These calculated values have been blurred a little, so none is exact

approximate HSE06 hybrid DFT run on HfZrO₄ (#7), Sc(Hf)-F(O), compositionally ordered alloy finished: pairing energy (positive means attraction) for (F(O)–Sc(Hf)) (q = +1) formed from F(O) (q = +1) + Sc(Hf) (q = 0) = 0.21 eV
approximate HSE06 hybrid DFT run on 4H-SiC, P(Si)-Be(Si) finished: pairing energy (positive means attraction) for (Be(Si)–P(Si)) (q = 0) formed from Be(Si) (q = -1) + P(Si) (q = +1) = 0.22 eV
approximate HSE06 hybrid DFT run on monoclinic HfO2 (P21/c), S on O's site next to Sc on Hf's site (remark: a level of S_O–Sc_Hf may be missing) finished: pairing energy (positive means attraction) for (S(O)–Sc(Hf)) (q = +3) formed from S(O) (q = +4) + Sc(Hf) (q = -1) = 1.6 eV
approximate HSE06 hybrid DFT run on bixbyite Y₂O₃, N(O)-N(O) (remark: N_O–N_O(+4) may not be converged; the host may rearrange around N_O–N_O(+4)) finished: pairing energy (positive means attraction) for (N(O)–N(O)) (q = +4) formed from N(O) (q = +2) + N(O) (q = +2) = 3.05 eV
approximate HSE06 hybrid DFT run on InP, Mg(In)-Be(In) finished: pairing energy (positive means attraction) for Fermi level at the conduction band minimum = 0.02 eV
approximate HSE06 hybrid DFT run on AlN, Hᵢ-Ti(Al) finished: pairing energy (positive means attraction) for (Ti(Al)–Hᵢ) (q = +2) formed from Ti(Al) (q = +1) + Hᵢ (q = +1) = -0.87 eV
approximate HSE06 hybrid DFT run on HfSiO4 (I41/amd), F on O's site next to N on O's site finished: pairing energy (positive means attraction) for (F(O)–N(O)) (q = +3) formed from F(O) (q = +1) + N(O) (q = +2) = -0.47 eV
approximate HSE06 hybrid DFT run on A-type La₂O₃, N(O)-N(O) (remark: the host may rearrange around N_O(+2); the host may rearrange around N_O(+1); a level of N_O–N_O may be missing) finished: pairing energy (positive means attraction) for (N(O)–N(O)) (q = +3) formed from N(O) (q = +1) + N(O) (q = +2) = 4.28 eV
approximate HSE06 hybrid DFT run on beta-Si3N4 (P63/m), interstitial O next to interstitial O (remark: O_i–O_i can rearrange into a lower defect) finished: pairing energy (positive means attraction) for Fermi level at the valence band maximum = 1.28 eV
approximate HSE06 hybrid DFT run on alpha-quartz SiO2 (P3221), C on O's site next to interstitial Na finished: pairing energy (positive means attraction) for (C(O)–Naᵢ) (q = -1) formed from C(O) (q = -2) + Naᵢ (q = +1) = 3.06 eV
approximate HSE06 hybrid DFT run on InGaZnO₄ (#10), Hᵢ-Hᵢ, compositionally ordered alloy finished: pairing energy (positive means attraction) for Fermi level at the conduction band minimum = 0.04 eV
approximate HSE06 hybrid DFT run on zinc-blende CdTe (F-43m), Ag on Cd's site next to P on Te's site (remark: the host may rearrange around P_Te(+1)) finished: pairing energy (positive means attraction) for (Ag(Cd)–P(Te)) (q = +2) formed from Ag(Cd) (q = 0) + P(Te) (q = +1) + h⁺ = 1.07 eV
approximate HSE06 hybrid DFT run on Si, Niᵢ-Al(Si) finished: pairing energy (positive means attraction) for Fermi level in the middle of the gap = 0.46 eV
approximate HSE06 hybrid DFT run on α-Al2O3 (R-3c), Cl on O's site next to a vacancy of Al (remark: Cl_O–v_Al can rearrange into a lower defect; v_Al can rearrange into a lower defect) finished: pairing energy (positive means attraction) for (Cl(O)–V(Al)) (q = -1) formed from Cl(O) (q = +1) + V(Al) (q = -2) = 2.87 eV
approximate HSE06 hybrid DFT run on wurtzite BeO (#186), V(O)-V(O) finished: pairing energy (positive means attraction) for (V(O)–V(O)) (q = -1) formed from V(O) (q = -1) + V(O) (q = 0) = 1.29 eV
approximate HSE06 hybrid DFT run on MgO (Fm-3m), Ti on Mg's site next to interstitial H finished: pairing energy (positive means attraction) for (Ti(Mg)–Hᵢ) (q = 0) formed from Ti(Mg) (q = +1) + Hᵢ (q = -1) = 1.28 eV
approximate HSE06 hybrid DFT run on ZnO, V(Zn)-Ag(Zn) finished: pairing energy (positive means attraction) for neutral pair from neutral constituents = 1.04 eV
approximate HSE06 hybrid DFT run on monoclinic ZrO₂ (#14), C(O)-Al(Zr) (remark: the host may rearrange around Al_Zr–C_O(+5); Al_Zr–C_O(+5) may not be converged; C_O(+6) may not be converged) finished: pairing energy (positive means attraction) for (Al(Zr)–C(O)) (q = +5) formed from Al(Zr) (q = -1) + C(O) (q = +6) = 2.86 eV
approximate HSE06 hybrid DFT run on ceria (CeO₂), V(O)-Sc(Ce) (remark: a lower state of Sc_Ce–v_O(0) may be missing; a lower state of v_O(+1) may be missing) finished: pairing energy (positive means attraction) for (Sc(Ce)–V(O)) (q = 0) formed from Sc(Ce) (q = -1) + V(O) (q = +1) = 0.47 eV
approximate HSE06 hybrid DFT run on Si₂N₂O (#36), F(O)-Al(Si) (remark: the host may rearrange around F_O(0)) finished: pairing energy (positive means attraction) for neutral pair from neutral constituents = 5.05 eV